Surrogate-model predictions

| Formula | Functional | Work of interfacial separation [J m⁻²] |
|---|---|---|
| WC-type MoP (101̄0) deposited on trigonal Sb₂Te (0001) | ML-estimated r2SCAN+rVV10 | 0.7 |